These calculated values have been blurred a little, so none is exact.

The approximate HSE functional places the ΔE<sub>m</sub> for 3D migration for Pt diffusing interstitially in rock-salt magnesium oxide (Fm-3m, no. 225, q = +2) at about 0.68 eV.
For the solute segregation energy ΔE<sub>seg</sub> referenced to a bulk-like site in Si of an interfacial Bi_Ge or Bi_Si defect in the Si<sub>0.75</sub>Ge<sub>0.25</sub>/Si(110) heterostructure (0.6×10¹⁴ per cm²) (remark: the alloy is an ordered stand-in), approximate r²SCAN yields about 0.05 eV.
For a system consisting of a Σ17(530) grain boundary in W with F in hole 1 and S in hole 3 and its tight atom taken out, the approximate r²SCAN segregation energy normalised per defect is about -3.18 eV.
As for Hg0.5625Mg0.4375Te/CdTe on CdTe(110), the conduction band offset E<sub>c</sub>(CdTe) − E<sub>c</sub>(Hg<sub>0.5625</sub>Mg<sub>0.4375</sub>Te) with approximate HSE06 + SOC comes out at about 0.23 eV.
Note that the approximate r²SCAN bulk-to-interface segregation energy ΔE<sub>seg</sub> (Al<sub>0.5</sub>Ga<sub>0.5</sub>As bulk reference) for Be substituting for Al or Ga at the Al<sub>0.5</sub>Ga<sub>0.5</sub>As/GaAs(001) interface (0.78×10¹⁴ per cm²) is -0.14 eV.
Turning to the arsenic dopant replacing silicon at site 3 of atomic plane 2 (coordinated by 4 Si) at the interface between silicon and amorphous Ti<sub>0.33</sub>Si<sub>0.67</sub>, sample 1, the approximate r²SCAN (VASP, relaxed) electron Schottky barrier shift Δφ<sub>Bn</sub> amounts to -0.34 eV.
Using approximate HSE, we find that the E<sub>b</sub> (positive if bound) for neutral pair from neutral constituents for the vacancy–P complex (V<sub>C</sub>–P<sub>Si</sub>) in 3C-silicon carbide is about 0.80 eV.
Approximate PBE0 | the vacancy–Zn complex (V<sub>N</sub>–Zn<sub>Al</sub>) in w-aluminum nitride | (1+/2+) double donor level above the valence band | 2.12 eV
We consider the In<sub>0.25</sub>Ga<sub>0.75</sub>N/GaN(0001) interface, for which the approximate r²SCAN conduction band offset E<sub>c</sub>(In<sub>0.25</sub>Ga<sub>0.75</sub>N) − E<sub>c</sub>(GaN) is about -0.7 eV.
